Machine-learning estimates, not calculations

TiO2 (space group I41/amd), Y_Ti with a neighbouring V_Ti, q = -5, anatase | ML-HSE06 | migration energy: 2.33 eV
cubic BN, S on N's site next to interstitial Cr | surrogate HSE06 | binding energy of the pair in charge state +1: 0.39 eV
rhombohedral LaAlO3, Br on O's site next to C on Al's site | ML-estimated HSE06 (remark: shallow levels aren't counted) | +2/0 transition level relative to the CBM (downward): 0.89 eV
monoclinic Ga2O3, Sb_Ga-F_i complex | estimated HSE06 (remark: shallow levels aren't counted) | ε(+2/+1) above the valence band maximum: 0.35 eV
ZrO2, 0 state of diffusing Fe interstitials, tetragonal | ML-predicted r2SCAN | migration barrier: 1.56 eV
CaF2 (space group Fm-3m), +1 state of As interstitial, fluorite-type | estimated r2SCAN | migration barrier: 1.16 eV
bulk 2H-WSe2, nearest-neighbor pair of a K interstitial and Na replacing a W atom | ML-HSE06 (remark: shallow levels aren't counted) | E_C − ε(-2/-3): 0.33 eV
C (space group Fd-3m), 1NN complex of S on the C sublattice with substitutional Ti on the C site | estimated HSE06 | binding energy of the pair in charge state 0: 1.26 eV
LiTaO3 (space group R3c), As hopping via vacancies, rhombohedral, on O's site, paired with a vacancy of O, charge +1 | ML-predicted r2SCAN | diffusion barrier: 2.39 eV
cubic BAs (space group F-43m), Nb_B-N_i pair | ML-estimated HSE06 | binding energy of the -1 complex: 0.72 eV
wurtzite ZnO, Cu_Zn-C_i pair | ML-predicted HSE06 | fixed-charge binding energy for Cu_Zn(0) + C_i(0) + e⁻ → Cu_Zn–C_i(-1): 1.12 eV
hafnon (HfSiO4), Zn occupying one Si site immediately neighbouring the N_i defect | surrogate HSE06 | equilibrium binding energy at the valence band's top: 1.01 eV
β-Si3N4, phosphorus on the silicon site beside beryllium on the silicon site | estimated HSE06 | pair binding energy for a Fermi level at mid-gap: 1.48 eV
Hf0.5Zr0.5O2 in hafnia's polar orthorhombic form, with Hf and Zr in alternate (001) planes, Sr_Zr substitution beside Ge on the Hf site | estimated HSE06 (remark: shallow levels aren't counted) | -2/-4 level, VBM-referenced: 4.62 eV
monoclinic HfO2, Nb substituting for Hf paired with P in place of one O atom | ML-estimated HSE06 | Fermi-level-dependent binding energy at the conduction band's bottom: 0.24 eV
Cu2O (space group Pn-3m), nickel atom occupying a copper site paired with an oxygen vacancy | ML-predicted HSE06 (remark: shallow levels aren't counted) | charge transition level (+1/0) below the conduction band minimum: 1.45 eV
diamond cubic Si (space group Fd-3m), Al on Si's site next to interstitial Na | ML-HSE06 | binding energy with pair and constituents neutral: 1.71 eV
theta-Al2O3, N_i-Ni_i complex | ML-estimated HSE06 | energy released by the reaction N_i(0) + Ni_i(+1) → N_i–Ni_i(+1): 1.39 eV
tetragonal SrTiO3, substitutional Na on the Sr site immediately neighbouring Y at a site normally held by Ti | surrogate HSE06 (remark: shallow levels aren't counted) | -1/-2 level below the conduction band minimum: 2.84 eV
quartz-type GeO2, S_O substitution beside F replacing an O atom | ML-predicted HSE06 | neutral binding energy: 0.56 eV
tetragonal rutile SnO2, In_Sn substitution next to a chromium interstitial | ML-predicted HSE06 | charge-neutral pair binding energy: 2.96 eV
ZB GaAs, In at a site normally held by Ga directly beside the Ni_i defect | ML-estimated HSE06 (remark: shallow levels aren't counted) | thermodynamic charge transition level (+1/0) from the valence band: 0.21 eV
zinc-blende ZnTe, interstitially diffusing Br with charge +1 | ML-HSE06 | kinetic barrier to long-range diffusion: 0.73 eV
hexagonal La2O3, 1NN complex of Te occupying one O site with a single Si atom replacing La | ML-predicted HSE06 (remark: shallow levels aren't counted) | +5/+3 thermodynamic level below the CBM: 4.1 eV
zinc-blende InP, first-neighbour pair formed by Ge occupying one In site and a single Na interstitial | estimated HSE06 | binding energy in the neutral charge state: -0.28 eV
SiC (space group F-43m), K_C + V_C complex carrying total charge +1, 3C | estimated r2SCAN | energy barrier for diffusion (excluding formation): 5.33 eV
cubic ZnSe, O at a site normally held by Se directly beside Li at an interstitial site | estimated HSE06 | pair binding energy (O_Se(0) + Li_i(+1) → O_Se–Li_i(+1)): 0.16 eV
crystalline InGaZnO4, with Ga and Zn ordered in rows, Mn_Zn substitutional defect immediately neighbouring Hf substituting for In | ML-HSE06 (remark: shallow levels aren't counted) | +2/+1 level relative to the VBM: 0.94 eV
diamond-cubic germanium (space group Fd3̄m), complex of a substitutional chlorine atom and an interstitial vanadium atom | ML-estimated HSE (remark: shallow levels aren't counted) | (+/2+) defect level above the top of the valence band: 0.14 eV
zinc-blende ZnS, nearest-neighbor pair of a hydrogen interstitial and beryllium on the zinc site | surrogate HSE06 (remark: shallow levels aren't counted) | position of the +1/-1 level above the VBM: 2.28 eV
2H-WS2, Co_i-Co_i pair | ML-estimated HSE06 | fixed-charge binding energy for Co_i(0) + Co_i(+1) → Co_i–Co_i(+1): 0.07 eV
wurtzite AlN, nearest-neighbour pair of the Cl_N substitutional defect and Fe occupying one Al site | estimated HSE06 | binding energy associated with Cl_N(+2) + Fe_Al(-1) → Cl_N–Fe_Al(+1): 1.92 eV